Wherever a method is named below, the value is a machine-learned estimate of what it would give, not a calculation or measurement. Some random noise has been added.

We consider a pair of adjacent defects in InGaAs2 comprising the P_As substitutional defect and a vacant In site, for which the surrogate HSE06 binding energy (separated minus paired, all defects neutral) is about 0.23 eV.
Density functional theory with surrogate HSE06 puts the defect binding energy (pair and separate parts all uncharged, positive means bound) for interstitial vanadium taken up by a single La vacancy in hexagonal La2O3 at about 7.76 eV.
Note that the surrogate HSE06 defect-defect binding energy for a pair of adjacent defects in monolayer WS2 comprising Cu on the W sublattice and a single Cl adatom (remark: all defects neutral) is 2.0 eV.
For the nearest-neighbour pair of the Ge-on-Si substitution and a single Ag interstitial in orthorhombic Si2N2O, we find the surrogate HSE06 binding energy (neutral pair relative to its separate neutral parts, positive if bound) to be 0.93 eV.
Our surrogate HSE06 estimate of the binding energy (separated minus paired, all defects neutral) for S at a site normally held by Sb as a nearest neighbour of substitutional Li on the Ga site in zinc-blende GaSb is about 1.41 eV.
With the surrogate HSE06 functional, the pair binding strength (energy by which the neutral pair lies below its separate neutral constituents) for orthorhombic Si2N2O with a single Hf interstitial sitting right next to a single Au interstitial works out to 2.4 eV.
